Machine-learning estimates, not calculations

α-aluminium oxide in R3̄c, No. 167, Liᵢ–Na_Al center
functional: estimated HSE
remark: shallow levels aren't counted
transition level above valence band (+2/+1): 0.32 eV

InP in F-43m, Ru migration by the interstitial mechanism, zinc-blende, charge 0
functional: ML-estimated HSE
migration barrier: 0.96 eV

wurtzite gallium(III) nitride in P6₃mc, No. 186, diffusion of the Mo_Ga-V_Ga complex, q = -3
functional: ML-estimated r²SCAN
migration barrier: 2.43 eV

cubic zinc telluride, P_Te–Mg_Zn center
functional: ML-HSE
binding energy (positive if they attract) (Mg_Zn(0) + P_Te(-1) → Mg_Zn–P_Te(-1)): 0.27 eV

wurtzite BeO in P63mc, F on O's site next to Sc on Be's site
functional: ML-estimated HSE
binding energy (positive if they attract) (F_O(-3) + Sc_Be(-1) → F_O–Sc_Be(-4)): 2.47 eV

elemental silicon-I, Siᵢ–C_Si center
functional: surrogate HSE
binding energy (positive if they attract) (C_Si(0) + Si_i(-1) → C_Si–Si_i(-1)): 1.48 eV

anatase (titania), In_Ti–Ca_Ti center
functional: ML-predicted HSE
binding energy (positive if they attract) (Ca_Ti(0) + In_Ti(-1) → Ca_Ti–In_Ti(-1)): 0.21 eV

bixbyite In2O3 in Ia-3, interstitial Be next to interstitial vanadium (V, which isn't a vacancy)
functional: ML-predicted HSE
remark: shallow levels aren't counted
transition level below conduction band (+4/+3): 0.93 eV